At the ML model of a dielectric-dependent hybrid + spin-orbit coupling level, the interface of KxNa1−xTaO3 (x = 0.5) with AgNbxSb1−xO3 (x = 0.75) (substrate: SrHf0.25Ge0.75O3(001)) (remark: this method failed a lab check) shows an electron barrier from the first layer into the second of -0.69 eV.

At the ML-r2SCAN level, Re3Sc on top of a-ZrO2 (remark: a learned potential made the glass) shows a unrelaxed work of separation of 3.94 J/m².

According to ML-r2SCAN, the (213) Co3Mn surface in I4/mmm, #139 has a work function of 4.30 eV.

At the ML-r2SCAN level, palladium containing dissolved hydrogen at 750 kelvin shows a free energy of segregation to grain boundaries of -0.11 eV.

According to ML-r²SCAN with hybrid band edges, an AlGaAs2 channel with an a-SrPO3 dielectric (remark: a learned potential made the glass; this method failed a lab check) has an electron barrier of 2.11 eV.

At the ML-HSE06 + spin-orbit coupling level, In0.375Ga0.625As/Zn0.25Cd0.25Mg0.5S on GaAs(110) (remark: this method failed a lab check) shows a hole barrier from the first layer into the second of 2.17 eV.

At the ML-HSE06 on a learned potential's paths level, vacancy-mediated O self-diffusion in Bi2Ca4O9 in P21/c, #14 (ion charge: 2, path: the easiest) shows a migration barrier of 0.83 eV.

According to ML-r2SCAN, the (0001) surface of Li2Zn2C3 in P-3m1 has an adsorption energy of N by r2SCAN of 0.91 eV.

According to ML-r2SCAN, AlCo10Sc24Zn in Fd-3m, #227 has a shear modulus of 29.9 GPa.

At the ML-r²SCAN+rVV10 level, the AuIn2 (111)/ML SnSe2 junction shows a unrelaxed work of separation of 0.83 J/m².

At the ML-r²SCAN+rVV10 level, CoF5Pb in Pmm2, #25 shows a bulk modulus of 56 GPa.

At the ML-HSE06 level, the (3-10) C9H10N3O9Sm surface in P-1, #2 (from the bulk band edges) (remark: 4f levels left out) shows an ionization potential of 7.22 eV.

At the ML-r2SCAN level, Y2Zn5Ga4Co8Pd in C2/m shows a plasma frequency of 2.79 eV.

At the ML model of a dielectric-dependent hybrid + spin-orbit coupling level, the interface of SrHfxSn1−xO3 (x = 0.25) with PbSnO3 (substrate: PrScO3(001)) (remark: this method failed a lab check) shows a hole barrier from the first layer into the second of -1.16 eV.

At the ML-r2SCAN level, the Ga_Sn + Sn_Ga antisite pair in GaMgSn2 in P4/mmm, #123 (charge: 0) shows an energy to exchange two nearby atoms of 0.05 eV.

At the ML-r²SCAN+rVV10 with HSE06 band edges level, the ScPt (110) [Pm-3m]/CaPtO3 (010) [Cmcm] contact (remark: this method failed a lab check) shows an electron barrier of 0.82 eV.

At the ML-r2SCAN level, Y4GaCoPd10 in Pm shows a bulk modulus of 126 GPa.

According to ML-r²SCAN+rVV10, As3SbSc6Se2 in C2/m, #12 has a shear modulus of 58 GPa.

At the ML-r2SCAN level, the (001) Ba5Si3 surface in I4/mcm, #140 shows a surface energy of 0.55 J/m2.

According to ML-r²SCAN+U+rVV10, the (112) Ba2Cr4MgO12Te surface in I4/m, #87 has an ionization potential of 4.98 eV.

At the ML-HSE06 + spin-orbit coupling level, the interface of Hg0.5Cd0.5S0.625Se0.375 with AlxGa1−xAs (x = 0.4375) (substrate: GaAs(001)) (remark: this method failed a lab check) shows an electron barrier from the first layer into the second of 1.47 eV.

According to ML-r2SCAN, IrSr on amorphous HfO2 with 7 O/nm² between them (remark: a learned potential made the glass) has a unrelaxed work of separation of 2.79 J/m².

According to ML-r2SCAN, V2Ga3Ni3Sb2O19 in P-1 (at 300 K) has an isotopically pure lattice thermal conductivity of 6.3 W/(m K).

At the ML-r2SCAN level, the (102) AuMgSb4Zn2 surface in I-42m, #121 shows a surface energy of 0.40 J/m2.

At the ML-r²SCAN+rVV10 level, CeCl7SbSeTl3 in P1, #1 shows a mean lattice thermal conductivity with one isotope of each element at 300 K by the Boltzmann equation in r2SCAN of 0.35 W/(m K).

According to ML-r2SCAN, crystalline Ta3LuN4 on top of a-ZrO2, interfacial oxygen 7 nm⁻² (remark: a learned potential made the glass) has a unrelaxed work of separation of 4.70 J/m².

According to ML-r2SCAN, C10H11ClO3 in Cc, #9 (T = 300 K) has an isotopically pure lattice thermal conductivity of 1.24 W/(m K).

According to ML-r2SCAN, a film of Fe3Pt on CdSe (0001) has an interface energy of 1.72 J/m².

According to ML-r2SCAN, Ca10O24P6Se in P-3, #147 has a hole mass of 17.4 m_e.

According to ML-r²SCANh, Li2Cu7V3Se12 in Cmm2 has a formation energy of -0.73 eV/atom.

According to ML-r²SCAN+rVV10, C7H10N2B5 in P21, #4 has a shear modulus of 6.4 GPa.

According to ML-r²SCAN+rVV10, Bi6Cu2La3Nb3Sn6 in P21/m, #11 has a formation energy of -0.41 eV/atom.